Learned estimates of DFT results for real and hypothetical materials.

When the CuBaS2 (101) surface [P4/nmm] is calculated with ML-r²SCAN, the surface energy is 0.4 J/m².

When the MoZnC2 (11-20) surface [P6_3mc] is calculated with ML-r2SCAN+rVV10, the surface energy is 1.9 J/m².